- crystalline ZrC on an a-SiO₂ substrate: ML-DFT-r2SCAN (remark: a learned potential made the glass) unrelaxed work of separation 1.22 J/m²
- largely disordered PbSc on an a-ZrO₂ substrate: ML-DFT-r2SCAN (remark: a learned potential made the glass) unrelaxed work of separation 3.17 J/m²
- CdTi on an a-HfO₂ substrate: ML-DFT-r2SCAN (remark: a learned potential made the glass) unrelaxed work of separation 2.07 J/m²
- Re on amorphous HfO2: ML-DFT-r2SCAN (remark: a learned potential made the glass) unrelaxed work of separation 2.69 J/m²
- NiRu on amorphous ZrO2 with 4.5 O/nm² between them: ML-DFT-r2SCAN (remark: a learned potential made the glass) unrelaxed work of separation 2.50 J/m²
- Ba₃La on an a-Al₂O₃ substrate: ML-DFT-r2SCAN (remark: a learned potential made the glass) unrelaxed work of separation 2.64 J/m²
- Ti₃Be on an a-ZrO₂ substrate: ML-DFT-r2SCAN (remark: a learned potential made the glass) unrelaxed work of separation 4.53 J/m²
- crystalline W₃TaC₄ on an a-HfO₂ substrate, interfacial oxygen 4.5 nm⁻²: ML-DFT-r2SCAN (remark: a learned potential made the glass) unrelaxed work of separation 3.11 J/m²
- Nb3Tl on amorphous SiO2: ML-DFT-r2SCAN (remark: a learned potential made the glass) unrelaxed work of separation 0.56 J/m²
- Ta₃Zr on an a-HfO₂ substrate: ML-DFT-r2SCAN (remark: a learned potential made the glass) unrelaxed work of separation 3.39 J/m²
- largely disordered IrTi on amorphous Al2O3: ML-DFT-r2SCAN (remark: a learned potential made the glass) unrelaxed work of separation 3.75 J/m²
- Nb3Ru on amorphous HfSiO4: ML-DFT-r2SCAN (remark: a learned potential made the glass) unrelaxed work of separation 2.01 J/m²
- largely disordered CrHf on an a-ZrO₂ substrate: ML-DFT-r2SCAN (remark: a learned potential made the glass) unrelaxed work of separation 4.62 J/m²
- V3Ti on amorphous SiO2: ML-DFT-r2SCAN (remark: a learned potential made the glass) unrelaxed work of separation 2.89 J/m²
- Hf₃Ta on an a-ZrO₂ substrate: ML-DFT-r2SCAN (remark: a learned potential made the glass) unrelaxed work of separation 4.48 J/m²
- largely disordered Sr₃Ir on an a-Al₂O₃ substrate: ML-DFT-r2SCAN (remark: a learned potential made the glass) unrelaxed work of separation 2.75 J/m²
- crystalline Ni₃W on an a-HfO₂ substrate, interfacial oxygen 7 nm⁻²: ML-DFT-r2SCAN (remark: a learned potential made the glass) unrelaxed work of separation 2.74 J/m²
- crystalline Mn on an a-ZrO₂ substrate, interfacial oxygen 7 nm⁻²: ML-DFT-r2SCAN (remark: a learned potential made the glass) unrelaxed work of separation 2.62 J/m²
- HfTi on an a-Al₂O₃ substrate, interfacial oxygen 7 nm⁻²: ML-DFT-r2SCAN (remark: a learned potential made the glass) unrelaxed work of separation 2.51 J/m²
- crystalline WYC₂ on an a-Al₂O₃ substrate, interfacial oxygen 7 nm⁻²: ML-DFT-r2SCAN (remark: a learned potential made the glass) unrelaxed work of separation 2.09 J/m²
- largely disordered Ti₃Ni on an a-HfO₂ substrate: ML-DFT-r2SCAN (remark: a learned potential made the glass) unrelaxed work of separation 4.21 J/m²
- BeSi₃ on an a-HfO₂ substrate, interfacial oxygen 2 nm⁻²: ML-DFT-r2SCAN (remark: a learned potential made the glass) unrelaxed work of separation 3.13 J/m²
- TaTl on an a-SiO₂ substrate: ML-DFT-r2SCAN (remark: a learned potential made the glass) unrelaxed work of separation 0.17 J/m²
- Co₃Ni on an a-ZrO₂ substrate: ML-DFT-r2SCAN (remark: a learned potential made the glass) unrelaxed work of separation 1.94 J/m²